Estimates from a network trained on simulations for possibly hypothetical materials (not simulated directly).

With ML-r²SCAN, we obtain for Fr4Na3Hg3RhF22 (P312) a hole effective mass of 37 m_0.

With ML-r²SCAN+rVV10, we obtain for CaBiSiO4Cl (P2/c, #13) a hole effective mass of 2.34 m_0.

Calculations on Mg2Zn3Cd4Ge6O21 (P-421m, #113) with ML-r²SCAN yield a hole effective mass of 6.6 m_0.

Calculations on NiTi4O4(AsO4)4 (P21/c) with ML-r²SCAN+U yield a hole effective mass of 8.5 m_0.